Formula; Space group; System; Theory; Remark; Result
ZrGe–InGaAs2(001) interface; -; -; ML-r2SCAN; -; interface energy 0.34 J/m²
Bi2Mn2O3Se2; I-4m2; -; ML-HSE06; -; predicted band gap 1.30 eV
BiOCl monolayer/Os(10-10) interface; -; -; ML-r²SCAN+rVV10; -; unrelaxed work of separation 0.63 J/m²
Hf1 Mg1 Si1 V5; Pmm2, no. 25; -; ML-r2SCAN; -; predicted band gap 0.00 eV
P11 Tl3; Cm, no. 8; -; ML-r2SCAN; -; mean electron mass 0.60 electron masses
Cmc21 ZrGeTe4(010) on Ama2 Sr2SnS4(010); -; -; ML-r²SCAN+rVV10 with HSE06 band edges; -; valence offset (film less substrate) 1.14 eV
amorphous Ba54Zr46 oxide; -; -; ML-r²SCAN+rVV10; a learned potential made the glass; formation energy -3.41 eV/atom
Li2MgBr4; Fmmm; (013) surface; ML-r2SCAN; -; adsorption energy of O by r2SCAN 1.86 eV
C10H14O3S2; P21, no. 4; -; ML-r²SCAN+rVV10; -; hole mass 9.6 m_e
Pd1 Sb1 Sc1; F-43m, no. 216; Zr(Sb), optimal growth conditions for forming the defect; ML-r²SCAN with HSE06 band edges; further charges may be stable; formation energy with Fermi level in mid gap 1.83 eV
Li6TaInSnO10; P-3; neutral Sn vacancy, Sn-rich; ML-r2SCAN; -; defect formation energy 8.57 eV
amorphous silicon strontium oxynitride (Si0.83Sr0.17O1.012N0.545); -; -; ML-r2SCAN; a learned potential made the glass; predicted gap with tail states 3.42 eV
(10-10) C1 K1 O1 surface; P63/m, no. 176; from the bulk band edges; ML-r²SCAN+rVV10; -; ionization potential 3.07 eV
Lu3Ga5O12 garnet; -; Ru(Ga), optimal growth conditions for forming the defect; ML-r²SCAN with HSE06 band edges; further charges may be stable; formation energy with Fermi level in mid gap 0.44 eV
Ti2CoRh2CuAl2; P-4m2; (111) surface; ML-r2SCAN; -; surface energy 2.32 J/m²
Fddd TiGe2(010) on P63/mmc BN(0001); -; -; ML-r²SCAN+rVV10; this method failed a lab check; work of separation 0.31 J/m²
K3AgO; P63/mmc; -; ML-r2SCAN; -; energy of formation -0.65 eV per atom
Ta3Ir3Ti2; P21/m; -; ML-r²SCAN+rVV10; -; predicted band gap 0.00 eV
WO2I2; C2/c; (10-1) surface; ML-r²SCAN+D4; -; surface energy 0.15 J/m²
a-Nb0.52La0.48O2.02; -; -; ML-r²SCAN with HSE06's shift; "a learned potential made the glass; this method failed a lab check"; predicted Tauc gap 4.60 eV
Na10Y3In2O10F5; P-1; -; ML-r2SCAN; -; bulk modulus 77 GPa
Al2 Cl8 Eu1; P2/c, no. 13; -; ML-HSE06; -; predicted band gap 4.25 eV
a-B0.88Ge0.12O1.56; -; -; ML-r²SCAN+rVV10; a learned potential made the glass; density 2.15 g/cm³
Ta4As3; C2/m; (301) surface; ML-r²SCAN+rVV10; -; work function 4.05 eV